Estimates, from a fitted model

Columns: ML-estimated band gap energy [electronvolts]; ML-estimated atomic volume Ω [Å³/atom]; ML-estimated melting point [kelvin]
R-3m Li0.15K0.85HoSe2 = 3.02 27.7 1700
Mg2Si0.75Ge0.25 = 0.76 21.4 1300
CsPbI1.2Br1.8 = 2.22 41.4 780
Bi0.4La0.6VS4 = 1.21 22.4 1300
P-3 K2.95Cs0.05ScP2O8 = 6.32 14.05 1500
Sr0.97Ba0.03Al2Te4 = 2.25 33.0 1300
HfS1.84Te0.16 = 1.20 23.4 1700
Pnnm CaLa1.7Nd0.3Ti3O10 = 3.40 12.34 1900
BaCu2Sn0.75Ge0.25Se4 = 1.60 26.0 1100
WCdS4 = 2.24 23.5 1100
NiCaSO = 1.25 16.00 1600
PtNF = 1.58 13.03 860
Sn10Ge16(B2O17)3 = 3.65 13.27 1100
KNiSbSe1.36S1.64 = 1.03 24.6 920
Li0.5Zn1.6Ga0.5Ge0.4N3 = 2.54 11.25 1500
Cu5KTe3 = 0.74 21.9 1100